Output of a DFT surrogate (not first-principles results).

With ML-r2SCAN+rVV10, we obtain for a rhombohedral S6 Ti3 U1(0001) slab (space group R-3) a surface energy of 0.87 J/m².

With ML-DFT (r2SCAN), we obtain for the Y5Si3/InGaP2(110) contact an interface energy of -1.16 J/m².

With ML-DFT (r2SCAN), we obtain for Mg2AsN3 (space group Cmc21) an electronic permittivity by r2SCAN of 4.37.

Calculations on the iridium oxide (110)/bismuth oxychloride monolayer contact with ML-r2SCAN+rVV10 yield a unrelaxed work of separation of 0.82 J/m².

Calculations on a cubic lead sulfide (110)/indium monoselenide (0001) (P63/mmc) stack with ML-r2SCAN+rVV10 with HSE06 band edges yield a valence offset (film less substrate) of 1.11 eV.

Calculations on hexagonal Cu1 Ir2 Mg2 S5 (space group P-62m) with ML-DFT (r2SCAN) yield a plasma frequency of 2.26 eV.

Calculations on CaLa3Mg7Tl6 (space group Cmcm) with ML-DFT (r2SCAN) yield a bulk modulus of 45.5 GPa.

Calculations on GaAs/Zn0.5625Mg0.4375S on GaAs(001) with ML-HSE06 + spin-orbit coupling (remark: this method failed a lab check) yield an electron barrier from the first layer into the second of 0.32 eV.